Machine-learning estimates, not calculations

According to estimated HSE06, As on N's site next to Y on Ga's site in wurtzite GaN in P63mc has a E_B (neutral) of -0.37 eV.

According to ML-estimated HSE06, Ga replacing a Zr atom next to interstitial Cr in monoclinic ZrO2 in P21/c has a binding energy for E_F pinned at the conduction band's bottom of 0.63 eV.

At the ML-predicted HSE06 level, an extra F atom between lattice sites with Ta at a site normally held by Al as its nearest neighbour in α-Al2O3 in R-3c (remark: shallow levels aren't counted) shows a ε(-1/-2) referenced to the valence band edge of 7.76 eV.

According to ML-hybrid DFT (HSE06), an interstitial vanadium atom complexed with oxygen-site nitrogen in bixbyite In2O3 has a complex binding energy (n-type limit, EF = Ec, energy released on pairing) of 1.15 eV.

According to surrogate DFT-HSE06, Si-site Sr complexed with a vanadium interstitial in beta-Si₃N₄ in P6₃/m, hexagonal (remark: shallow levels aren't counted) has a (2−/−) level's depth below the conduction band minimum of 0.71 eV.

At the ML-HSE06 level, C on Te's site next to interstitial O in cubic CdTe (remark: shallow levels aren't counted) shows a ε(0/-1) referenced to the valence band edge of 0.53 eV.

At the ML-HSE06 level, Ti on Ca's site next to interstitial F in fluorite CaF2 (remark: shallow levels aren't counted) shows a location of ε(+2/+1) above the valence band edge of 0.61 eV.

At the ML-HSE06 level, W at an Al site beside a Ti atom occupying an Al site in wurtzite AlN in P63mc shows a binding energy (positive if they attract) (Ti_Al(+1) + W_Al(+3) → Ti_Al–W_Al(+4)) of -1.66 eV.